A fitted model's guesses for possibly hypothetical materials (not first-principles results):

| Crystal | Theory | Electron barrier [eV] |
|---|---|---|
| Pd(111) on CaWO4(001) (scheelite structure) | ML-r2SCAN+rVV10 with HSE06 band edges | 1.77 |
| RuAl(110) coating on thortveitite-type Y2Si2O7(111) | ML-r2SCAN+rVV10 with HSE06 band edges | 2.41 |
| Ti(0001) on TeO2(100) (paratellurite structure) | ML-r2SCAN+rVV10 with HSE06 band edges | 1.69 |
| Cu(111) on CdF2(110) (fluorite structure) | ML-r2SCAN+rVV10 with HSE06 band edges | 0.92 |
| K(110) coating on β-YF3-type YF3(010) | ML-r2SCAN+rVV10 with HSE06 band edges | 1.89 |
| Cu3Au(111) coating on thortveitite-type Sc2Si2O7(111) | ML-r2SCAN+rVV10 with HSE06 band edges | 2.34 |
| Al(001) coating on rutile-type SnO2(110) | ML-r2SCAN+rVV10 with HSE06 band edges | -0.54 |
| Au(001) coating on Ca-terminated orthorhombic perovskite-type CaSnO3(010) | ML-r2SCAN+rVV10 with HSE06 band edges | 1.45 |
| Pb(111) coating on SiO2(001) (α-cristobalite type) | ML-r2SCAN+rVV10 with HSE06 band edges | 3.27 |
| Cr(110) coating on β-NaFeO2-type LiGaO2(010) | ML-r2SCAN+rVV10 with HSE06 band edges | 0.96 |
| Fe(110) on CaF2(111) (fluorite structure) | ML-r2SCAN+rVV10 with HSE06 band edges | 3.43 |
| Ni(001) on Nb2O5(111) (B-type pentoxide structure) | ML-r2SCAN+rVV10 with HSE06 band edges | 0.56 |
| Ag(001) coating on rock salt-type NaCl(110) | ML-r2SCAN+rVV10 with HSE06 band edges | 2.62 |
| Rh(111) coating on rhombohedral perovskite-type LaAlO3(10−10) | ML-r2SCAN+rVV10 with HSE06 band edges | 2.40 |
| Zn(0001) coating on monoclinic tungsten trioxide-type WO3(−101) | ML-r2SCAN+rVV10 with HSE06 band edges | 0.11 |
| Rh(001) coating on ZrO2(210) (polar orthorhombic hafnia type) | ML-r2SCAN+rVV10 with HSE06 band edges | 2.47 |
| Pt(001) on MgO(110) (rock salt structure) | ML-r2SCAN+rVV10 with HSE06 band edges | 3.63 |
| CuPd(110) coating on zircon-type YVO4(100) | ML-r2SCAN+rVV10 with HSE06 band edges | 0.57 |
| Co(0001) on NaF(110) (rock salt structure) | ML-r2SCAN+rVV10 with HSE06 band edges | 3.36 |
| Pt(001) coating on rutile-type SnO2(100) | ML-r2SCAN+rVV10 with HSE06 band edges | 0.15 |
| Cu(001) coating on molybdite-type MoO3(100) | ML-r2SCAN+rVV10 with HSE06 band edges | 0.36 |
| Fe(110) coating on rhombohedral perovskite-type LaAlO3(10−14) | ML-r2SCAN+rVV10 with HSE06 band edges | 1.34 |
| Al(111) on LaScO3(001) (orthorhombic perovskite structure) | ML-r2SCAN+rVV10 with HSE06 band edges | 1.71 |
| Ag(111) coating on Sn-terminated orthorhombic perovskite-type SrSnO3(010) | ML-r2SCAN+rVV10 with HSE06 band edges | 1.04 |
| CoAl(110) on BAs(110) (zinc blende structure) | ML-r2SCAN+rVV10 with HSE06 band edges | 1.42 |
| Ag(001) coating on rock salt-type BaO(001) | ML-r2SCAN+rVV10 with HSE06 band edges | 1.80 |
| Pt(001) on KBr(001) (rock salt structure) | ML-r2SCAN+rVV10 with HSE06 band edges | 2.69 |
| Mg(0001) on La2SiO5(100) (X1 oxyorthosilicate structure) | ML-r2SCAN+rVV10 with HSE06 band edges | 1.69 |
| Ni(111) coating on rock salt-type LiCl(110) | ML-r2SCAN+rVV10 with HSE06 band edges | 3.70 |
| In(101) coating on litharge-type PbO(001) | ML-r2SCAN+rVV10 with HSE06 band edges | 0.74 |
| Pt(001) coating on shcherbinaite-type V2O5(001) | ML-r2SCAN+rVV10 with HSE06 band edges | 0.51 |
| Ga(010) coating on antifluorite-type Li2O(110) | ML-r2SCAN+rVV10 with HSE06 band edges | 3.26 |